Machine-learning estimates, not calculations

Fd-3m LaNi2(111) on Pm-3m HoTl(111) / surrogate r²SCAN+rVV10 / interface separation energy 2.6 J/m2
Pm-3m CuAu3(100) on P-3m1 CaMg2Sb2(0001) / surrogate r²SCAN+rVV10 (remark: this method failed a lab check: work of separation) / interface separation energy 1.68 J/m2
Dy(0001) [P63/mmc] on top of LiGa(110) [Fd-3m] / surrogate r²SCAN+rVV10 / interface separation energy 2.02 J/m2
Pd20Te7(01-12) [R-3] on top of Pt(100) [Fm-3m] / surrogate r²SCAN+rVV10 / interface separation energy 3.1 J/m2
TaB2(0001) [P6/mmm] on top of Pd(110) [Fm-3m] / surrogate r²SCAN+rVV10 / interface separation energy 5.35 J/m2
Sr(001)–α-silicon nitride-type Si3N4(10−10) interface / surrogate r²SCAN+rVV10 (remark: this method failed its lab check) / work of interfacial separation per unit area 2.03 J/m2
TlF(001) [Pbcm] on top of MgCN2(01-12) [R-3m] / surrogate r²SCAN+rVV10 / interface separation energy 0.44 J/m2
MoO2(10-1) [P21/c] on top of AlN(0001)B [P63mc] / surrogate r²SCAN+rVV10 (remark: this method failed a lab check: work of separation) / interface separation energy 1.94 J/m2
Ru(10-10) [P63/mmc] on top of Ta2N(10-10) [P-31m] / surrogate r²SCAN+rVV10 / interface separation energy 4.86 J/m2
CuMnAs(001) [P4/nmm] on top of PtGeSe(010) [Pca21] / surrogate r²SCAN+rVV10 (remark: this method failed a lab check: work of separation) / interface separation energy 1.89 J/m2
NiB(111) [Cmcm] on top of NaYS2(10-14) [R-3m] / surrogate r²SCAN+rVV10 (remark: this method failed a lab check: work of separation) / interface separation energy 0.74 J/m2
Pt(001) on N-ended Ti3AlN(111) (antiperovskite structure) / surrogate r²SCAN+rVV10 (remark: this method has passed no lab check, and failed one on pairs that react) / work of interfacial separation per unit area 4.73 J/m2
CoSi2(110) [Fm-3m] on top of NdHg(110) [Pm-3m] / surrogate r²SCAN+rVV10 / interface separation energy 2.81 J/m2
Ag(001) on C(0001) (graphite structure) / surrogate r²SCAN+rVV10 (remark: this method failed its lab check) / work of interfacial separation per unit area 0.45 J/m2
NaTmS2(0001) [R-3m] on top of GaSe(0001) [P-6m2] / surrogate r²SCAN+rVV10 / interface separation energy 0.29 J/m2
LiTl(110) [Pm-3m] on top of PtS(101) [P42/mmc] / surrogate r²SCAN+rVV10 (remark: this method failed a lab check: work of separation) / interface separation energy 1.89 J/m2
Co2AlSi2(11-20) [P-3m1] on top of Cu3NbSe4(110) [P-43m] / surrogate r²SCAN+rVV10 (remark: this method failed a lab check: work of separation) / interface separation energy 1.04 J/m2
Ir(111) [Fm-3m] on top of In(101) [I4/mmm] / surrogate r²SCAN+rVV10 / interface separation energy 3.31 J/m2
BiTi8O7(010) [Cmmm] on top of Pb(111) [Fm-3m] / surrogate r²SCAN+rVV10 / interface separation energy 1.05 J/m2
Pm-3m CoAl(100) on F-43m ZnTe(110) / surrogate r²SCAN+rVV10 (remark: this method failed a lab check: work of separation) / interface separation energy 2.48 J/m2
PmPo(100) [Fm-3m] on top of LiF(100) [Fm-3m] / surrogate r²SCAN+rVV10 (remark: this method failed a lab check: work of separation) / interface separation energy 0.27 J/m2
PtTe(0001) [R-3m] on top of In(001) [I4/mmm] / surrogate r²SCAN+rVV10 / interface separation energy 0.72 J/m2
PbI2(0001) [P63mc] on top of RbErS2(10-14) [R-3m] / surrogate r²SCAN+rVV10 / interface separation energy 0.24 J/m2
Ti6Ge5(110) [Ibam] on top of GaP(110) [F-43m] / surrogate r²SCAN+rVV10 (remark: this method failed a lab check: work of separation) / interface separation energy 2.2 J/m2
Pnma PdGe(011) on P-6m2 MoP(10-10) / surrogate r²SCAN+rVV10 / interface separation energy 1.7 J/m2
Ti2GaN(0001) [P63/mmc] on top of Zr3AlN(001) [Cmcm] / surrogate r²SCAN+rVV10 / interface separation energy 3.74 J/m2
TaB2(0001) [P6/mmm] on top of Cs(110) [Im-3m] / surrogate r²SCAN+rVV10 / interface separation energy 1.29 J/m2
Cd(0001)–LiTaO3(10−10) interface / surrogate r²SCAN+rVV10 (remark: this method failed a lab check: a work of adhesion's change between two substrates) / work of interfacial separation per unit area 0.45 J/m2
Fm-3m Ag(111) on P4/nmm NaMgAs(001) / surrogate r²SCAN+rVV10 (remark: this method failed a lab check: work of separation) / interface separation energy 0.64 J/m2
CuGaSe2(101) [I-42d] on top of Ag2GeS3(010) [Cmc21] / surrogate r²SCAN+rVV10 / interface separation energy 0.59 J/m2
Sb(0001) [R-3m] on top of V8N(110) [P42/mnm] / surrogate r²SCAN+rVV10 / interface separation energy 2.93 J/m2
MoO2(101) [P42/mnm] on top of V6C5(0001) [P3112] / surrogate r²SCAN+rVV10 / interface separation energy 3.33 J/m2